Machine-learning estimates, not calculations

Crystal; Space group; System; Method; Result
SiC; P63mc; vanadium migration by the interstitial mechanism, 4H, charge +2; ML-estimated r2SCAN; migration barrier 2.98 eV
ZrO2; P21/c; interstitial N atom, q = +5, monoclinic; ML-estimated HSE06; rate-limiting migration barrier 1.67 eV
SiGe; F-43m; O migration by the interstitial mechanism, ordered zinc-blende, charge -2; surrogate r2SCAN; hopping barrier for long-range diffusion 1.63 eV
WS2; P63/mmc; migration of interstitial Mo, bulk 2H, charge +2; surrogate HSE06; long-range migration barrier 1.2 eV
GaP; -; Pt_int^0, zinc-blende; ML-predicted HSE06; kinetic barrier to long-range diffusion 0.69 eV
AlAs; -; interstitial Sb atoms, q = +3, zinc-blende; estimated HSE06; kinetic barrier to long-range diffusion 1.77 eV
SiO2; P3221; Zr atom at an interstitial site, q = 0, α-quartz; estimated r2SCAN; rate-limiting migration barrier 0.79 eV
α-Al2O3; -; interstitial Ni atoms [+3]; estimated r2SCAN; migration barrier 3.3 eV
Pt; -; Ta substituting Pt and migrating via a Pt vacancy, fcc; estimated r2SCAN; migration enthalpy 1.35 eV
GaSb; F-43m; Co interstitial in the +1 charge state, zinc-blende; ML-predicted HSE06; migration barrier 0.45 eV
LaAlO3; -; +4 state of Sn on interstitial sites, rhombohedral; ML-predicted r2SCAN; kinetic barrier to long-range diffusion 2.31 eV
monoclinic HfO2; -; Ag on Hf moving with a neighbouring V_Hf carrying total charge -6; estimated r2SCAN; migration barrier 2.48 eV